Estimates, from a fitted model

Columns: ML-estimated ΔH_f [eV atom⁻¹]; ML-estimated melting temperature T_m [kelvin]; ML-estimated volume per atom [Å³]
SrH8SO8, -1.5 574 9.89
MoCr2, 0.04 2273 13.10
Ba2TeO3 (P21/c), -2.4 1553 20.8
CuH2, 0.13 599 7.43
Os2Ca, -0.03 2178 17.91
SnHf3, -0.39 2100 21.6
Ir5Os3, -0.03 2848 14.00
Ga12CoLa6Sr, -0.63 1376 23.3